Approximate values from a learned model for possibly hypothetical materials (not first-principles results):

Within ML-r²SCAN+rVV10 and HSE06, C18H10Ca2NaO14 (P-1) is found to have a static permittivity of 4.92.